Provenance: each value below was estimated by a machine-learned model emulating the named method, and none was calculated or measured. Some random noise has been added.

The short answer is that the ML-HSE06 binding energy (cost of moving the two defects far apart, all species neutral) for a complex of an extra Fe atom between lattice sites and Cl occupying one As site at nearest-neighbour separation in In0.5Ga0.5As, with In and Ga in alternate (001) planes (the real alloy is mostly random) is 0.7 eV.
Note on a pair of adjacent defects in α-Al2O3 comprising Ba at a site normally held by Al and a single Ru interstitial (remark: all defects neutral): binding energy with ML-HSE06 is 6.7 eV.
System: Sc at an interstitial site taken up by the V_O defect in θ-Al2O3; functional: ML-HSE06; binding energy (neutral pair relative to its separate neutral parts, positive if bound): about 1.88 eV.
Q: What is the ML-HSE06 defect-pair binding energy (all species neutral, positive for attraction) for the 1NN complex of the Au-on-La substitution with the V_O defect in rhombohedral LaAlO3? A: 5.8 eV.
Q: What is the ML-HSE06 binding energy (drop in energy from two distant neutral defects to one neutral pair) for an interstitial Pt atom as a nearest neighbour of N at a site normally held by O in GeO2 (P42/mnm)? A: 3.7 eV.
The value we adopt for the ML-HSE06 binding energy (cost of moving the two defects far apart, all species neutral) of a pair of adjacent defects in WS2 (P63/mmc) comprising Mo at a site normally held by W and a single Sr atom replacing W is about 0.3 eV.
Method: ML-HSE06; property: pair binding energy (neutral charge states, negative if unbound); structure: the H interstitial and the Sb_Ti substitutional defect on neighbouring sites in TiO2 (I41/amd); value: about 0.2 eV.
Entry for the 1NN complex of Mg substituting for Ti with a single Ni atom replacing Ti in TiO2 (P42/mnm): ML-HSE06 binding energy (drop in energy from two distant neutral defects to one neutral pair) = 0.88 eV.
Here the pair stabilization energy (energy saved by combining two neutral defects into a neutral complex) for a vacant Cu site immediately neighbouring a vacancy on the Cu sublattice in cuprite Cu2O is given by ML-HSE06 as 1.0 eV.
